ML-r2SCAN+rVV10 predicts that the Ru(11-20)/ML α-In2Se3 (octahedral In down) contact has a unrelaxed work of separation of 4.66 J/m². ML-r2SCAN gives a (10-1)-oriented monoclinic V2GaSc surface [#11] a work function of 3.46 eV.